Properties predicted by machine learning (not simulated directly):

Formula  Space group  Method  Formation energy [eV per atom]
Sr3Ga3Al  C2/m  ML-r²SCAN  -0.5
ScLaC  R3m  ML-r²SCAN  -0.3